These notes report only estimates from a machine-learned model of what the named methods would give, not calculations or measurements. Some random noise has been added.

ML-predicted hybrid DFT (HSE06) predicts the binding energy (positive if they attract) (between neutral defects) for the F–S complex (F_Sb–S_Sb) in zinc blende GaSb (F-43m, cubic) to be 0.53 eV.
For nitrogen at the silicon position complexed with a hafnium interstitial in zinc-blende SiGe (alloy in an ordered configuration), we find the ML-predicted hybrid DFT (HSE06) Eb for neutral pair from neutral constituents (energy released on pairing) to be about 2.8 eV.
Our ML-predicted hybrid DFT (HSE06) estimate of the binding energy of the complex for neutral pair from neutral constituents (isolated defects minus complex) for an Au–Li defect pair (Au_i–Li_i) in zinc-blende SiGe (ordered alloy) is 0.2 eV.
The ML-predicted hybrid DFT (HSE06) result for the association energy (neutral defects, positive = bound) of the (Br_O + La_Sc) complex in C-type scandium oxide is 1.0 eV.
If ML-predicted DFT (r2SCAN) is used for Li(110)/TaN-terminated Ta₂N(-12-11) (ε-Fe2N structure) with O at a coverage of 2/3 ML between film and substrate (remark: not checked against measurements), the resulting relaxed adhesion energy (work per area to split the interface, minimized over which surface keeps the impurity) is 2.0 J m-2.
With the ML-predicted hybrid DFT (HSE06) functional, the pairing energy (positive = bound) for neutral defects for Bi on Si's site next to Ge on Si's site in diamond cubic Si (Fd-3m) works out to 0.2 eV.
The ML-predicted DFT (r2SCAN) functional places the dopant segregation energy (positive if the dopant prefers the semiconductor interior to every interface site) for the YGa (relaxed from COD 2310244)/Si(111) interface with the O interstitial (remark: an idealized interface) at -1.7 eV.
For the binding energy (neutral defects, positive if bound) of Fe on C's site next to interstitial Nb in C (Fd-3m), ML-predicted hybrid DFT (HSE06) yields about 6.46 eV.
For reference, the ML-predicted DFT (r2SCAN) interface segregation energy (lowest-energy interface site minus semiconductor bulk site) for the Au interstitial at the Si(110) face beneath a layer of Nb₃Pt (remark: an idealized interface) is -2.6 eV.
When Be occupying one Si site sitting between the YAs film and the SiGe(100) surface (remark: an idealized interface) is treated with ML-predicted DFT (r2SCAN), the segregation energy (dopant energy at the best interface site minus that inside the semiconductor) is -1.9 eV.
Going by ML-predicted DFT (r2SCAN), the interfacial work of separation (both surfaces relaxed, impurity retained by the one that binds it more strongly) for the interface between Bi(0001) and TaN-terminated TaN(10-11) (tungsten carbide structure) containing 1.17 ML of O (remark: not checked against measurements) should be about 0.1 J m-2.
At the ML-predicted DFT (r2SCAN) level, the dopant segregation energy (best interface site relative to the semiconductor interior, negative if the interface is preferred) for N at an interstitial site at the junction of V₅Si₃ and SiGe(110) (remark: an idealized interface) is -2.12 eV.
ML-predicted hybrid DFT (HSE06) puts the binding energy (positive if they attract) (between neutral defects) for a complex of a substitutional arsenic dopant and a palladium interstitial defect in diamond cubic Si at 0.5 eV.
